In place of calculations or measurements, all entries below give a machine-learned model's estimate of what the named method would yield. Some random noise has been added.

The entry for an interface holding B at a dose of 1.3e15 cm^-2 between Ta(110) and Ti-terminated Ti5Si3(0001) (remark: not checked against measurements) records the ML-estimated DFT-r2SCAN relaxed work of adhesion as about 4.9 J/m^2.
The short answer is that the ML-estimated DFT-r2SCAN segregation energy (final minus initial energy as the dopant leaves the semiconductor interior for the best interface site) for substitutional Zn at the interface of Sc on Ge(111) (remark: an idealized interface) is -0.7 eV.
With ML-estimated DFT-HSE06, the binding energy (positive if they attract) (between neutral defects) for the complex formed by the O vacancy and Cr at the Mg position (VO–CrMg) in MgO (#225) is about 1.76 eV.
Based on ML-estimated DFT-HSE06, the total cluster binding energy for a monovacancy with one As and one Sb substituted in its first shell in Si-I (remark: all defects neutral) is estimated at 3.55 eV.
In this work, the interfacial segregation energy (energy at the preferred interface site, taking the semiconductor interior as zero) for interstitial B at the Sn/Ge(111) interface (remark: an idealized interface) at the ML-estimated DFT-r2SCAN level is -2.06 eV.
The table lists the ML-estimated DFT-r2SCAN minimum segregation energy (interface minus semiconductor interior, at the most favourable site) for the Li interstitial at the buried interface of CoSi-covered Ge(001) (remark: an idealized interface) as -1.1 eV.
The ML-estimated DFT-r2SCAN functional places the segregation energy (best interface site versus semiconductor bulk, negative values favour pile-up) for substitutional Be at an interface site in the Zr2Cu/Si(001) stack (remark: an idealized interface) at -2.37 eV.
This section concerns Li_Ge-Ba_Ge in zinc-blende SiGe (an ordered alloy), whose E_b (neutral pair from neutral constituents, isolated defects minus complex) in ML-estimated DFT-HSE06 is 1.62 eV.
The pairing energy for neutral defects (positive means attraction) that ML-estimated DFT-HSE06 assigns to a nearest-neighbor As_O–S_O pair in rhombohedral lanthanum aluminium oxide (#167) is 0.6 eV.
Estimated capture energy (drop in energy on adding one neutral interstitial to the neutral cluster) for an extra S atom between lattice sites added to a single P3V defect in Ge (ML-estimated DFT-HSE06): 2.40 eV.
For a single C interstitial at the buried interface of ScSi (CrB type)-covered Si(111) (remark: an idealized interface), we find the ML-estimated DFT-r2SCAN bulk-to-interface segregation energy to be -3.1 eV.
This section concerns a nearest-neighbor Zr$_{i}$–Ag$_{i}$ pair in diamond-cubic germanium, whose pair binding energy (positive if bound) for neutral defects in ML-estimated DFT-HSE06 is about 1.0 eV.
Within ML-estimated r2SCAN+rVV10, the relaxed separation work for Bi(0001) on B-terminated HfB2(0001) with 4.5e14 N atoms per square centimetre trapped beneath the film (remark: this method has passed no lab check, and failed one on pairs that react) comes to about 0.7 J/m^2.
The ML-estimated DFT-r2SCAN number for the relaxed work of separation of In(101) on N-terminated Ta2N(-12-11) with 1.27 ML of H between them (remark: not checked against measurements) is about 0.5 J/m^2.
The dopant segregation energy for C on the Si sublattice sitting between the HfN film and the Si(110) surface (remark: an idealized interface), according to ML-estimated DFT-r2SCAN, is -0.4 eV.
